# Output of a DFT surrogate for materials that may not exist (not calculations)

When F vacancy hopping in strontium hexafluorosilicate (space group Fm3̄m, No. 225) (ion charge: 2, path: the easiest) is calculated with ML-HSE06 on a learned potential's paths, the E_mig is 0.25 eV.
When Nb migration by the interstitial mechanism in ZrScNbZn3N6 (space group P-1) (charge: 3, path: the easiest) is calculated with ML-HSE06 on a learned potential's paths, the E_mig is 1.45 eV.
We ran ML-r2SCAN+rVV10 on a learned potential's paths on migration of the Cu interstitial in Al1 Cu2 Ga1 Se4 (space group I4̄2m, No. 121) (ion charge: 1, path: the easiest) and found that its E_mig is 0.11 eV.
We ran ML-r2SCAN on a learned potential's paths on Ca vacancy hopping in Ca5 N5 Nb1 (space group Pbcm, No. 57) (ion charge: 2, path: the easiest) and found that its E_mig is 1.03 eV.
We ran ML-r2SCAN+rVV10 on a learned potential's paths on Mg vacancy hopping in ordered Mg₀.₇₅Cd₀.₂₅Se (space group P4̄3m, No. 215) (ion charge: 2, path: the easiest) and found that its E_mig is 0.83 eV.
When migration of the Si interstitial in Ba1 Ga1 Mg1 Si1 Sn1 (space group P2₁/m, No. 11) (path: the easiest) is calculated with ML-r2SCAN on a learned potential's paths, the E_mig is 0.56 eV.
We ran ML-r2SCAN on a learned potential's paths on O vacancy hopping in Mg1 O12 Pr4 Rh3 (space group P1̄, No. 2) (path: the easiest) and found that its E_mig is 1.12 eV.
When O vacancy hopping in C₁₆H₂₁NO₂ (space group P2₁, No. 4) (ion charge: -2, path: the easiest) is calculated with ML-r2SCAN on a learned potential's paths, the E_mig is 1.26 eV.
When migration of the Nd interstitial in hexagonal neodymium hydroxide (ion charge: 2, path: the easiest) is calculated with ML-HSE06 on a learned potential's paths, the E_mig is 1.58 eV.
When Sr vacancy hopping in Hf4 Sn6 Sr3 Ta2 (space group P1̄, No. 2) (path: the easiest) is calculated with ML-r2SCAN on a learned potential's paths, the E_mig is 1.07 eV.
When migration of the Na interstitial in Na1 Ni2 O4 (space group P2/m, No. 10) (ion charge: 2, path: the easiest) is calculated with ML-HSE06 on a learned potential's paths, the E_mig is 0.35 eV.
We ran ML-r2SCAN+rVV10 on a learned potential's paths on migration of the Sc interstitial in Ge1 Sb2 Sc5 (space group Pnma, No. 62) (path: the easiest) and found that its E_mig is 0.69 eV.
We ran ML-r2SCAN on a learned potential's paths on migration of the Ge interstitial in Ge2 O5 Sr1 (space group P2₁2₁2₁, No. 19) (ion charge: 1, path: the easiest) and found that its E_mig is 0.75 eV.
We ran ML-HSE06 on a learned potential's paths on Se migration by the interstitial mechanism in CdGaAsSe (space group R3m) (path: the easiest) and found that its E_mig is 0.53 eV.
When migration of the S interstitial in Ra1 S5 Si2 (space group Fd3̄m, No. 227) (path: the easiest) is calculated with ML-HSE06 on a learned potential's paths, the E_mig is 0.63 eV.
When migration of the Ca interstitial in Au1 Ca4 Sb3 (space group P3̄1m, No. 162) (path: the easiest) is calculated with ML-r2SCAN on a learned potential's paths, the E_mig is 0.68 eV.